A fitted model's guesses (not first-principles results)

## CaLa3Sc12In4 (space group Cmm2)
ML-r2SCAN results
bulk elastic modulus: 53 GPa

## Lu3InO6 (space group Ia-3), Cl-on-O substitution
ML-HSE06 results
remark: further charges may be stable
(0/+) level relative to the valence band maximum: 3.78 eV

## Mo5Ge3(110)/BaTe(100) interface, lattice match 2
ML-r2SCAN+rVV10 with HSE06 band edges results
remark: this method failed a lab check
n-type Schottky barrier: 0.39 eV

## Li2PdP2O7 (space group Imma)
ML-HSE06 results
predicted band gap Eg: 3.01 eV

## Pd6Au5Ge (space group Immm)
ML-r2SCAN results
enthalpy of formation: -0.20 eV per atom

## non-crystalline S0.92As0.08
ML-r2SCAN with HSE06's shift results
remark: a learned potential made the glass; this method failed a lab check
predicted Tauc optical gap: 2.44 eV

## amorphous Al95Sr5 oxynitride with 50% N
ML-r2SCAN+rVV10 results
remark: a learned potential made the glass
tensile modulus: 186 GPa

## InSnF7 (space group P21)
ML-DD-RSH-CAM with spin-orbit coupling results
predicted band gap Eg: 9.24 eV